{"formula": "MnRh4CuMg2", "sg": "#123", "xc": "ML-r2SCAN", "shear modulus [GPa]": 73}
{"formula": "Ba (110)/CaSnO3 (001)", "xc": "ML-r²SCAN+rVV10 with HSE06 band edges", "electron barrier [eV]": 0.05}
{"formula": "Ba (110)/LiGaO2 (100)", "xc": "ML-r²SCAN+rVV10 with HSE06 band edges", "electron barrier [eV]": 0.59}
{"formula": "Rb3Al3Si20", "sg": "#223", "xc": "ML-r2SCAN", "hole mass [m_e]": 0.48}
{"formula": "Ba9Zn2FeO12", "sg": "#12", "xc": "ML-r²SCAN+U", "bulk modulus [GPa]": 76}
{"formula": "melt-quenched amorphous 76.8SiO2·8.1Al2O3·15.1GeO2", "xc": "ML-r²SCAN+rVV10", "remark": "a learned potential made the glass", "density [g/cm³]": 2.50}
{"formula": "BL VSiSe3", "xc": "ML-r²SCAN+rVV10", "remark": "this method failed a lab check", "work of separation [J/m²]": 0.281}
{"formula": "MnN2Se2 (10-1) surface", "sg": "#12", "xc": "ML-r2SCAN", "surface energy [J/m2]": 0.13}
{"formula": "CsNaPuBr5", "sg": "#15", "xc": "ML-r²SCAN+rVV10", "hole mass [m_e]": 25.0}
{"formula": "palladium", "sg": "#213", "case": "Al at infinite dilution", "xc": "ML-r2SCAN", "heat of solution from its element [eV]": -2.65}
{"formula": "Cd2CoMnGe2O10", "sg": "#2", "xc": "ML-HSE06", "estimated band gap [eV]": 2.35}
{"formula": "Y3Pt4", "sg": "#148", "xc": "ML-PBEsol", "phonon-limited resistivity at 300 K [μΩ cm]": 41.1}
{"formula": "SrZn2O4", "sg": "Pbcm", "case": "(101) surface", "xc": "ML-r²SCAN+rVV10", "surface energy [J/m2]": 1.00}
{"formula": "WTe7O24 (0001) surface", "sg": "#148", "xc": "ML-r2SCAN", "ionization energy [eV]": 7.29}
{"formula": "AlGaAs2 (110)–V2C interface", "xc": "ML-r²SCAN with HSE06 band edges", "remark": "this method failed a lab check", "electron barrier [eV]": 0.70}
{"formula": "Y2Cu2Sn3", "sg": "#63", "case": "Cu/Sn site exchange, charge: 0", "xc": "ML-r2SCAN", "energy to exchange two nearby atoms [eV]": 1.23}
{"formula": "barium gallate", "sg": "#162", "xc": "ML-r²SCANh", "electronic permittivity": 3.14}
{"formula": "RaAl2C2 (10-10) surface", "sg": "#194", "xc": "ML-r2SCAN", "ionization energy [eV]": 2.05}
{"formula": "Cu (001)/Ti2N (110)", "xc": "ML-r²SCAN+rVV10", "remark": "this method failed a lab check", "work of separation [J/m²]": 3.17}
{"formula": "Li4Ba3Sb4", "sg": "#71", "xc": "ML-r²SCAN+rVV10", "energy of formation [eV/atom]": -1.05}
{"formula": "Hf2OsRe3 (10-10) surface", "sg": "#148", "xc": "ML-r2SCAN", "work function [eV]": 4.09}
{"formula": "tin", "sg": "#141", "case": "Mg at infinite dilution", "xc": "ML-r2SCAN", "heat of solution from its element [eV]": 0.01}
{"formula": "Mo2SiC", "sg": "P63/mmc", "xc": "ML-r2SCAN", "energy of formation [eV/atom]": -0.08}
{"formula": "NaSbO3/SrTi0.75Zr0.25O3 interface on NdGaO3(001)", "xc": "an ML model of a dielectric-dependent hybrid + spin-orbit coupling", "remark": "this method failed a lab check", "electron barrier from the first layer into the second [eV]": 1.20}